# Output of a DFT surrogate for known or invented materials (not simulated directly)

CoAl(110) on Li2O(111) by ML-r²SCAN+rVV10 (remark: this method failed a lab check) -> min(W_sep, 2γ_metal) 0.54 J/m^2
Fe(110) on SnO2(100) by ML-r²SCAN+rVV10 (remark: this method failed a lab check) -> min(W_sep, 2γ_metal) 2.66 J/m^2
TiN(001) on SrO-terminated SrTiO3(001) by ML-r²SCAN+rVV10 (remark: this method failed a lab check) -> min(W_sep, 2γ_metal) 0.86 J/m^2
Ba(110) on SnO(001) (litharge structure) by ML-r²SCAN+rVV10 (remark: this method failed a lab check) -> min(W_sep, 2γ_metal) 0.465 J/m^2
Rh(001) on Ni2Si(101) (Co2Si structure) by ML-r²SCAN+rVV10 (remark: this method failed a lab check) -> min(W_sep, 2γ_metal) 4.86 J/m^2
Bi(0001) on YAlO3(001) by ML-r²SCAN+rVV10 (remark: this method failed a lab check) -> min(W_sep, 2γ_metal) 0.402 J/m^2
CuAu(101) on Al-terminated LiAlO2(101) by ML-r²SCAN+rVV10 (remark: this method failed a lab check) -> min(W_sep, 2γ_metal) 1.12 J/m^2
Ir(111) on B-terminated ZrB2(0001) by ML-r²SCAN+rVV10 (remark: this method failed a lab check) -> min(W_sep, 2γ_metal) 5.0 J/m^2
Bi(0001) on O-ended PdCoO2(0001) (delafossite structure) by ML-r²SCAN+rVV10 (remark: this method failed a lab check) -> min(W_sep, 2γ_metal) 0.63 J/m^2
Ir(111) on ZrN(110) (rock salt structure) by ML-r²SCAN+rVV10 (remark: this method failed a lab check) -> min(W_sep, 2γ_metal) 4.12 J/m^2
Pd(111) on Ni2Si(101) by ML-r²SCAN+rVV10 (remark: this method failed a lab check) -> min(W_sep, 2γ_metal) 3.77 J/m^2
Cd(0001) on B-terminated MgB2(10−14) by ML-r²SCAN+rVV10 (remark: this method failed a lab check) -> min(W_sep, 2γ_metal) 0.92 J/m^2
Al(001) on CaO(110) (rock salt structure) by ML-r²SCAN+rVV10 (remark: this method failed a lab check) -> min(W_sep, 2γ_metal) 1.75 J/m^2
TiAl(101) on YTaO4(−111) by ML-r²SCAN+rVV10 (remark: this method failed a lab check) -> min(W_sep, 2γ_metal) 1.54 J/m^2
Pd(001) on Li-ended LiAlO2(101) (γ-LiAlO2 structure) by ML-r²SCAN+rVV10 (remark: this method failed a lab check) -> min(W_sep, 2γ_metal) 0.88 J/m^2
Ir(111) on W5Si3(101) by ML-r²SCAN+rVV10 (remark: this method failed a lab check) -> min(W_sep, 2γ_metal) 4.89 J/m^2
Ce(111) on NaCl(001) by ML-r²SCAN+rVV10 (remark: this method failed a lab check) -> min(W_sep, 2γ_metal) 0.410 J/m^2
Ca(001) on Mo2C(111) by ML-r²SCAN+rVV10 (remark: this method failed a lab check) -> min(W_sep, 2γ_metal) 1.10 J/m^2
Cu(111) on baddeleyite-structured ZrO2(001) by ML-r²SCAN+rVV10 (remark: this method failed a lab check) -> min(W_sep, 2γ_metal) 1.08 J/m^2
Tl(0001) on Sr-terminated SrHfO3(101) by ML-r²SCAN+rVV10 (remark: this method failed a lab check) -> min(W_sep, 2γ_metal) 0.61 J/m^2
Ru(0001) on Ti2N(110) by ML-r²SCAN+rVV10 (remark: this method failed a lab check) -> min(W_sep, 2γ_metal) 4.06 J/m^2
Au(001) on SrF2(111) by ML-r²SCAN+rVV10 (remark: this method failed a lab check) -> min(W_sep, 2γ_metal) 0.437 J/m^2
Ag(111) on Ta2Si(112) by ML-r²SCAN+rVV10 (remark: this method failed a lab check) -> min(W_sep, 2γ_metal) 2.50 J/m^2
Ir(001) on SrO-terminated SrTiO3(001) by ML-r²SCAN+rVV10 (remark: this method failed a lab check) -> min(W_sep, 2γ_metal) 1.29 J/m^2
Cd(0001) on Mo2C(110) by ML-r²SCAN+rVV10 (remark: this method failed a lab check) -> min(W_sep, 2γ_metal) 0.93 J/m^2
Ta(110) on B-terminated MgB2(10−14) by ML-r²SCAN+rVV10 (remark: this method failed a lab check) -> min(W_sep, 2γ_metal) 3.63 J/m^2
Ag(001) on rutile-structured SiO2(110) by ML-r²SCAN+rVV10 (remark: this method failed a lab check) -> min(W_sep, 2γ_metal) 0.74 J/m^2
Mo(110) on rock salt-structured TaN(110) by ML-r²SCAN+rVV10 (remark: this method failed a lab check) -> min(W_sep, 2γ_metal) 4.69 J/m^2
Hf(0001) on Mg-ended KMgF3(001) (cubic perovskite structure) by ML-r²SCAN+rVV10 (remark: this method failed a lab check) -> min(W_sep, 2γ_metal) 0.75 J/m^2
Nb(110) on LaInO3(100) by ML-r²SCAN+rVV10 (remark: this method failed a lab check) -> min(W_sep, 2γ_metal) 2.91 J/m^2
Sb(0001) on C-terminated MoC(0001) by ML-r²SCAN+rVV10 (remark: this method failed a lab check) -> min(W_sep, 2γ_metal) 0.59 J/m^2
Pb(111) on ZnTiO3(10−14) by ML-r²SCAN+rVV10 (remark: this method failed a lab check) -> min(W_sep, 2γ_metal) 0.460 J/m^2